Formula & Symmetry & Functional & Estimated smallest valence-to-conduction band separation at the same k-point [eV] \\
\hline
K2Cd2Po2S & C2/m & ML-r²SCAN+rVV10 & 1.32 \\
Ca4Ba2Hf5TiO18 & Amm2 & ML-DFT (r2SCAN) & 3.51 \\